# ML estimates for materials that may not exist (not simulated directly)

[ML-r2SCAN meta-GGA] hexagonal La₃GaIn (space group P6₃/mmc): plasma frequency = 2.46 eV
[ML-r2SCAN+rVV10] amorphous Si60P29Co11 oxide (remark: a learned potential made the glass): density = 2.51 g/cm³
[ML-r2SCAN meta-GGA] Mn5Te4S (space group Imm2): shear modulus = 12.3 GPa
[ML-r2SCAN meta-GGA] 3C-SiC(100) contacted by LaH₂: interface energy = 1.52 J/m²
[ML-r2SCAN+U] orthorhombic Fe₂PO₄(AsO₄) (space group Amm2): shear modulus = 45.4 GPa
[ML-r2SCAN on a learned potential's paths] kesterite-type Cu₂ZnGeTe₄, copper diffusion via vacancies, ion charge: 1, path: the easiest: migration barrier = 0.96 eV
[ML-r2SCAN+rVV10] tetragonal SrInBi₂ (space group I4/mmm), (118) face: work function = 3.64 eV
[ML-r2SCAN meta-GGA] tetragonal CrGe₄ (space group P4/mmm), (001) face: surface energy = 0.75 J/m²
[ML-HSE06 hybrid DFT] monoclinic ordered AlSeI₀.₅Br₀.₅ (space group Cm): predicted band gap = 3.11 eV
[ML-r2SCAN meta-GGA] triclinic In₂VSe₄(PSe₄) (space group P1), one phosphorus and one vanadium atom with their lattice sites swapped, charge: 0: energy to exchange two nearby atoms = 1.02 eV
[ML-r2SCAN+rVV10 with HSE06 band edges] cubic ordered ZnS₀.₈₇₅Se₀.₁₂₅ (space group F4̄3m), Se(S), in the growth that favours it most (remark: further charges may be stable): formation energy with Fermi level in mid gap = 0.02 eV
[ML-r2SCAN meta-GGA] hexagonal Pt₃Zr₂Si₃ (space group P6₃/mcm), (101̄0) face: surface energy = 1.66 J/m²